Estimated by a model fitted to DFT

Cc Cu2SnS3(010) on Cc Cu2SiSe3(010) by estimated r2SCAN+rVV10 => work of interfacial separation 1.2 J/m2
Fm-3m Cu(111) on Aem2 Ta3S2(010) by estimated r2SCAN+rVV10 => work of interfacial separation 1.1 J/m2
zircon-type YVO4 (110)–Tl (0001) interface by estimated r2SCAN+rVV10 (remark: this method failed a lab check: a work of adhesion's change between two substrates) => work of separation (WoS) 0.5 J/m2
LiF (100) on a NaF (100) substrate by estimated r2SCAN+rVV10 => work of interfacial separation 0.3 J/m2
Co2B (211) on a ZrSiS (001) substrate by estimated r2SCAN+rVV10 => work of interfacial separation 1.5 J/m2
hexagonal MoS2 (0001) on a MgRh2O4 (100) substrate by estimated r2SCAN+rVV10 => work of interfacial separation 0.7 J/m2
V (100) on an AlB2 (10-12) substrate by estimated r2SCAN+rVV10 => work of interfacial separation 5.2 J/m2
AlB2 (0001) on a hexagonal MoTe2 (0001) substrate by estimated r2SCAN+rVV10 (remark: this method failed a lab check: work of separation) => work of interfacial separation 0.4 J/m2